Surrogate-model predictions

With ML-HSE06, we obtain for a nearest-neighbor pair of interstitial Li and a Se_O substitution in β-Ga2O3 (remark: shallow levels aren't counted) a E_C − ε(+3/+1) of 3.02 eV.